Properties predicted by machine learning:

- diamond (001)/ErBi interface: ML-r2SCAN with HSE06 band edges (remark: this method failed a lab check; 4f levels left out) n-SBH 4.37 eV
- β-Ga₂O₃ (100)/Cr₃Ge interface: ML-r2SCAN with HSE06 band edges (remark: this method failed a lab check) n-SBH 0.48 eV